Estimates, from a fitted model

Columns: ML-estimated highest zone-centre phonon frequency [cm⁻¹]; ML-estimated enthalpy of formation [eV/atom]
Eu12Ru3Br2O12, 414 -2.7
Cd1.15In1.564Fe0.136Sn0.15O4, 642 -1.7
LaY2NbTe7, 214 -1.3
Sr3GeTe (No. 62), 188 -1.1
Ba2TiIrO6, 735 -2.6
Ga3O4, 756 -2.2
Ba2Na3Sn2F15, 578 -3.2
Ca(BrO3)2, 842 -0.78
Cs3VO4 (cesium orthovanadate), 833 -2.3
BeZn2S3 (No. 216), 536 -1.1
Sr2InFeO5, 683 -2.4
La2Ta6Dy3Ga3O27, 853 -3.2
CoAl2WO6 (No. 14), 817 -2.6
Sr3Ru2S7, 416 -1.3
Rb2PtP2, 508 -0.64
Ba1.8Sr1.2V2O8, 894 -3.1
Ga0.96Au0.04Br3 (No. 14), 307 -1.0
Sr2RhOs4, 294 0.03
K3MnH5, 1211 -0.25
NaV3Cu4O12, 942 -1.8
LiBr0.9Cl0.1, 202 -1.8
BiNb4S8, 440 -1.1
Nb0.99S0.01Cu3O4, 787 -1.5
K2LiSc0.93Cr0.07F6, 542 -3.6
Cs3Ge2Br9 (No. 194), 245 -1.4
Ni0.97Fe0.03Se, 233 -0.39
Li3MnH5, 1369 -0.31
CoSbO4, 803 -1.5
La1.07Gd0.93Zr2O7, 776 -3.8
Sr3AsP, 232 -1.2
Sr3MnNb2O9, 809 -3.1
RbDy4Si2SbO12, 1001 -3.3